Machine-learning estimates, not calculations

With estimated HSE06, we obtain for a Fe interstitial beside a Ga_Si substitution in alpha-quartz SiO2 in P3221 a binding energy (positive if they attract) (Ga_Si(-1) + Fe_i(+2) → Ga_Si–Fe_i(+1)) of 3.07 eV.
Calculations on the 1NN complex of substitutional Fe on the Ga site with a single Sr atom replacing Ga in wurtzite GaN in P63mc with ML-predicted HSE06 yield a defect-pair binding energy for Fe_Ga(0) + Sr_Ga(-1) → Fe_Ga–Sr_Ga(-1) of 0.12 eV.
Calculations on C on O's site next to Na on Zr's site in HfZrO4 in Pc (an ordered alloy) with ML-HSE06 (remark: shallow levels aren't counted) yield a ε(+1/-1) measured down from the conduction band edge of 2.02 eV.
With ML-estimated HSE06, we obtain for the V_Zn defect immediately neighbouring Si on the S sublattice in zinc-blende ZnS a E_B (neutral) of 2.51 eV.
With ML-HSE06, we obtain for the interstitial S atom in charge state +2 in Sc2O3 in Ia-3 (bixbyite) a migration barrier of 1.67 eV.
Calculations on interstitial C diffusion in GaAs in F-43m (zinc-blende, charge -1) with ML-predicted HSE06 yield a long-range migration barrier of 1 eV.
Calculations on the nearest-neighbour configuration of one Ag atom in place of a host Hf atom and Ta on the Hf sublattice in monoclinic HfO2 in P21/c with surrogate HSE06 yield a binding energy (positive if they attract) (Ag_Hf(-2) + Ta_Hf(+1) → Ag_Hf–Ta_Hf(-1)) of 0.67 eV.
Calculations on a complex of Sr on the Zn sublattice and the Mn_In substitutional defect at nearest-neighbour separation in crystalline InGaZnO4, with Ga and Zn ordered in rows with ML-HSE06 (remark: shallow levels aren't counted) yield a transition level above valence band (+1/0) of 0.96 eV.
With surrogate HSE06, we obtain for the Si_O substitutional defect in the first coordination shell of Be on the Al sublattice in α-Al2O3 a binding energy when E_F lies at mid-gap of 0.71 eV.
With surrogate HSE06, we obtain for substitutional C on the Si site next to an extra C atom between lattice sites in beta-Si3N4 (remark: shallow levels aren't counted) a position of the -2/-4 level above the VBM of 5.19 eV.
With estimated r2SCAN, we obtain for Te_Ge + V_Ge complex, q = -1 in Ge in Fd-3m (diamond-cubic) a migration barrier of 1.16 eV.
With ML-estimated HSE06, we obtain for a complex of the In_Si substitutional defect and the Mn_i defect at nearest-neighbour separation in silicon a neutral-state association energy of 1.54 eV.
With ML-estimated HSE06, we obtain for the S_O-Si_Hf complex in HfSiO4 in I41/amd (remark: shallow levels aren't counted) a E_C − ε(0/-1) of 1.88 eV.
With ML-estimated HSE06, we obtain for a single Be atom replacing B in the first coordination shell of La on the B sublattice in zinc-blende BAs (remark: shallow levels aren't counted) a transition level above valence band (0/-1) of 0.31 eV.
With ML-estimated HSE06, we obtain for a complex of Al in place of one Si atom and a Sn atom occupying a C site in 4H-SiC a binding energy of the complex formed via Al_Si(-1) + Sn_C(+1) → Al_Si–Sn_C(0) of 0.86 eV.
With estimated r2SCAN, we obtain for substitutional Ta on the Ga sublattice diffusing with a Ga vacancy with charge -1 in zinc-blende GaP a migration barrier of 2.15 eV.